Surrogate-model predictions

Compound  Space group  System  Theory  Association energy (Nb(Hf)⁻ + Ta(Hf)⁺ -> (Nb(Hf)-Ta(Hf))⁰, energy cost of separating the pair) [eV]
monoclinic HfO2  P21/c  Nb on Hf's site next to Ta on Hf's site  ML-predicted HSE  0.33